ML-hybrid DFT (HSE06) gives a hexagonal CaPbO<sub>3</sub>(10-12) slab (P6<sub>3</sub>/mmc, #194) (from the bulk band edges) an E<sub>vac</sub> − E<sub>VBM</sub> of 7.51 eV.
ML-hybrid DFT (HSE06) gives an orthorhombic Ag<sub>2</sub>FeSnS<sub>4</sub>(010) slab (Pmn2<sub>1</sub>, #31) (from the bulk band edges) an E<sub>vac</sub> − E<sub>VBM</sub> of 5.87 eV.